Properties predicted by machine learning for materials that may not exist (not simulated directly).

According to ML-DFT (r2SCAN), Cs2ScReN4 (P21/m) has a density of 5.54 g/cm³.